Estimates, from a fitted model

# ML-estimated fusion temperature [K]; ML-estimated formation enthalpy [eV per atom]
Be6Ni16Si7: 1500 -0.51
P6/mmm SrTa5: 2200 0.14
K4TbCl7: 980 -2.41
LuBr3: 1200 -2.12
PbAu2Se2: 940 -0.20
LaY2Sn2: 2000 -0.81
ScFe3: 1600 -0.18
NiIF: 1100 -1.21